Machine-learning estimates, not calculations

Calculations on the 1NN complex of the Ni_i defect with the Si-on-Zr substitution in monoclinic ZrO2 with surrogate HSE06 (remark: shallow levels aren't counted) yield a 0/-2 level, VBM-referenced of 4.75 eV.